Surrogate-model predictions

{"compound": "P4/mmm TiAl(001) on R-3m Bi2Se3(0001)", "method": "ML-estimated r2SCAN+rVV10", "remark": "this method failed a lab check: work of separation", "work of separation [J/m²]": 3.27}
{"compound": "cubic Cu₃Au(110)/chalcopyrite CuInTe₂(110) junction", "method": "ML-estimated r2SCAN+rVV10", "remark": "this method failed a lab check: work of separation", "work of separation [J/m²]": 1.6}
{"compound": "hexagonal MgB₂(101̄1)/rhombohedral KNdTe₂(0001) junction", "method": "ML-estimated r2SCAN+rVV10", "remark": "this method failed a lab check: work of separation", "work of separation [J/m²]": 0.34}
{"compound": "rock-salt LaBi(100)/tetragonal Ca₄Sb₂O(001) junction", "method": "ML-estimated r2SCAN+rVV10", "remark": "this method failed a lab check: work of separation", "work of separation [J/m²]": 1.09}
{"compound": "rock-salt TbAs(100)/monoclinic Ni₃Sn₄(001) junction", "method": "ML-estimated r2SCAN+rVV10", "work of separation [J/m²]": 1.3}
{"compound": "monoclinic Ni₃Sn₄(100)/tetragonal YB₄(100) junction", "method": "ML-estimated r2SCAN+rVV10", "work of separation [J/m²]": 2.57}
{"compound": "orthorhombic V₂B₃(010)/B₂₇-TiB(001) junction", "method": "ML-estimated r2SCAN+rVV10", "work of separation [J/m²]": 6.81}
{"compound": "Nb(110) on BeAl2O4(100) (olivine structure)", "method": "ML-estimated r2SCAN+rVV10", "remark": "this method failed a lab check: a work of adhesion's change between two substrates", "work of separation [J/m²]": 2.01}
{"compound": "α2-Ti₃Al(101̄0)/orthorhombic SiSe₂(110) junction", "method": "ML-estimated r2SCAN+rVV10", "remark": "this method failed a lab check: work of separation", "work of separation [J/m²]": 1.91}
{"compound": "L21 Co₂FeAl(100)/CsCl-type NdHg(111) junction", "method": "ML-estimated r2SCAN+rVV10", "work of separation [J/m²]": 2.95}
{"compound": "anti-ThCr2Si2-type La₂BiO₂(101)/orthorhombic Ru₅Si₃(110) junction", "method": "ML-estimated r2SCAN+rVV10", "work of separation [J/m²]": 2.31}
{"compound": "L12 VRh₃(100)/cubic LaNi₂(111) junction", "method": "ML-estimated r2SCAN+rVV10", "work of separation [J/m²]": 3.31}
{"compound": "tetragonal ZrH₂(101)/C15 ZrW₂(111) junction", "method": "ML-estimated r2SCAN+rVV10", "work of separation [J/m²]": 3.33}
{"compound": "rhombohedral NiS(022̄1)/TiSi₂(111) [Fddd] junction", "method": "ML-estimated r2SCAN+rVV10", "work of separation [J/m²]": 2.24}
{"compound": "hexagonal WB₂(0001)/cubic Na₂S(111) junction", "method": "ML-estimated r2SCAN+rVV10", "remark": "this method failed a lab check: work of separation", "work of separation [J/m²]": 1.09}
{"compound": "Ir(001) bonded to NbSi₂(112̄1)", "method": "ML-estimated r2SCAN+rVV10", "remark": "this method has passed no lab check, and failed one on pairs that react", "work of separation [J/m²]": 5.3}
{"compound": "P63/mmc Zr(0001) on P63/mmc SrIn2P2(0001)", "method": "ML-estimated r2SCAN+rVV10", "remark": "this method failed a lab check: work of separation", "work of separation [J/m²]": 2.58}
{"compound": "R-3m Y2C(0001) on R-3m Bi2Te3(0001)", "method": "ML-estimated r2SCAN+rVV10", "remark": "this method failed a lab check: work of separation", "work of separation [J/m²]": 1.96}
{"compound": "I4/mcm Cr5B3(112) on Pnma Ru2Si(100)", "method": "ML-estimated r2SCAN+rVV10", "work of separation [J/m²]": 5.63}
{"compound": "hexagonal MoC(112̄0)/tetragonal TiGa₃(101) junction", "method": "ML-estimated r2SCAN+rVV10", "work of separation [J/m²]": 3.68}
{"compound": "Al₃Sc(111) bonded to ε-TaN-structured TaN(101̄1)", "method": "ML-estimated r2SCAN+rVV10", "remark": "this method has passed no lab check, and failed one on pairs that react", "work of separation [J/m²]": 2.72}
{"compound": "cubic Ni₃Ge(111)/bcc Li(111) junction", "method": "ML-estimated r2SCAN+rVV10", "work of separation [J/m²]": 2.15}
{"compound": "C2/m CoGe(110) on P21/m TaSe3(10-1)", "method": "ML-estimated r2SCAN+rVV10", "work of separation [J/m²]": 0.73}
{"compound": "cubic YP(100)/L12 HfIr₃(110) junction", "method": "ML-estimated r2SCAN+rVV10", "work of separation [J/m²]": 3.39}
{"compound": "tetragonal W₂B(101)/cubic TmMg(100) junction", "method": "ML-estimated r2SCAN+rVV10", "work of separation [J/m²]": 3.78}
{"compound": "cubic ThN(100)/hcp Er(0001) junction", "method": "ML-estimated r2SCAN+rVV10", "work of separation [J/m²]": 2.28}
{"compound": "cubic Sc₃InN(110)/hexagonal MoTe₂(0001) junction", "method": "ML-estimated r2SCAN+rVV10", "remark": "this method failed a lab check: work of separation", "work of separation [J/m²]": 1.15}
{"compound": "V(110) on RhSi(001) (FeSi structure)", "method": "ML-estimated r2SCAN+rVV10", "remark": "this method has passed no lab check, and failed one on pairs that react", "work of separation [J/m²]": 4.4}
{"compound": "hexagonal Ru(0001)/cubic BaS(100) junction", "method": "ML-estimated r2SCAN+rVV10", "remark": "this method failed a lab check: work of separation", "work of separation [J/m²]": 1.18}
{"compound": "Fm-3m TiN(100) on I4/mmm HfH2(112)", "method": "ML-estimated r2SCAN+rVV10", "work of separation [J/m²]": 2.14}
{"compound": "tetragonal Ti₅Si₄(001)/tetragonal V₃B₂(100) junction", "method": "ML-estimated r2SCAN+rVV10", "work of separation [J/m²]": 5.04}
{"compound": "tetragonal Ta₂B(211)/hexagonal Pt₂Ge(101̄0) junction", "method": "ML-estimated r2SCAN+rVV10", "work of separation [J/m²]": 4.43}